Task: estimate the ML-r2SCAN+rVV10 with HSE06 band edges result for Ge on Na's site in Na22Ge4S9 [P1] (remark: further charges may be stable).
Answer: transition level above valence band (+1/0) 1.00 eV

Q: What does ML-r2SCAN give for monoclinic Ge(SO₃)₂ [P2₁/c]?
A: The static dielectric constant is 6.8.

Task: estimate the ML-r2SCAN+rVV10 result for Zn2InGa2As3Te2 [Imm2].
Answer: bulk modulus 60 GPa

Task: estimate the ML-r2SCAN+rVV10 with HSE06 band edges result for Pt3Sn(111) on Bi2O3(010) (bismite structure).
Answer: electron barrier 1.60 eV

Task: estimate the ML-r2SCAN result for tetragonal SrZn₂Ag₂ [I4/mmm].
Answer: shear modulus 14.7 GPa

Q: What does ML-r2SCAN give for a crystalline ScZrN₂/amorphous Al₂O₃ gate stack (remark: a learned potential made the glass; this method failed a lab check)?
A: The effective work function is 3.18 eV.

Task: estimate the ML-r2SCAN+rVV10 result for LaNdTa2Ti2O12 [P-1].
Answer: shear modulus 72 GPa

Task: estimate the ML-r2SCAN with hybrid band edges result for the amorphous Al₀.₈Ba₀.₂O₁.₄/Ge heterojunction (remark: a learned potential made the glass; this method failed a lab check).
Answer: electron barrier 2.85 eV

Task: estimate the ML-r2SCAN result for the (010) surface of LiCaMgReN4 [Pmna] (from the bulk band edges).
Answer: ionization potential 4.55 eV

Task: estimate the ML-r2SCAN result for monoclinic Ba₃MgTe₂O₉ [Pc].
Answer: estimated band gap 1.90 eV

Task: estimate the ML-r2SCAN result for MnRh3Ge [I4mm].
Answer: formation energy -0.42 eV/atom

Q: What does ML-r2SCAN+rVV10 give for La and Y on each other's sites in rhombohedral YLa₃Te₆ [R-3m] (charge: 0)?
A: The energy to exchange two nearby atoms is 0.11 eV.